# Values estimated by a neural network for materials that may not exist (not calculations)

1. CaGdLuO4 [Pnma], (001) surface, from the bulk band edges: ML-r2SCAN ionization potential 5.7 eV
2. Mg(0001) on MoO2(010) (tugarinovite structure): ML-r2SCAN+rVV10 (remark: this method failed a lab check) separation work 2.2 J m⁻²
3. Ta₆SiC₃ [P2₁/m, No. 11]: ML-r2SCAN, quasi-harmonic to first order αV/3 at 300 K (r2SCAN) 5 ×10⁻⁶ K⁻¹
4. AlLi₆Sr₃Sb₂As₃ [P-1, No. 2]: ML-r2SCAN+rVV10 bulk elastic modulus 41 GPa
5. AlInCd₃O₆ (11-20) [R3m, No. 160], from the bulk band edges: ML-HSE06 ionization potential 6.3 eV
6. Mg2PdGeO6 [R3], (2-1-16) surface: ML-r2SCAN+rVV10 specific surface energy 1.9 J m⁻²
7. Pt(111) on OsB2(110) (ruthenium diboride structure): ML-r2SCAN+rVV10 (remark: this method failed a lab check) separation work 4.1 J m⁻²
8. Y₃Zn₃Pd₂Rh [Pmma, No. 51]: ML-r2SCAN ωp 3.5 eV